yttrium monoselenide/6H-SiC(000-1) interface / ML-r2SCAN with HSE06 band edges (remark: this method failed a lab check) / n-type Schottky barrier: 2.64 eV
Nb3SeS2O12 (#1) / ML-r2SCAN and HSE06 / static ε_r: 12.5
NaLiAl2Te2Se2 (P-42m) / ML-DFT (r2SCAN) / bulk modulus K: 32.7 GPa
MgAl2C2 (magnesium aluminum carbide) (#164), C-site B (B_C) / ML-hybrid DFT (HSE06) (remark: further charges may be stable) / (0/-1) charge transition level above the VBM: 0.50 eV